Crystal & Space group & Method & Estimated electronic band gap [eV] \\
\hline
C14H18MgO & C2/c & ML-r²SCAN+rVV10 & 3.49 \\
CaSn₃Al intermetallic & I4mm & ML-DFT-r2SCAN & 0.00 \\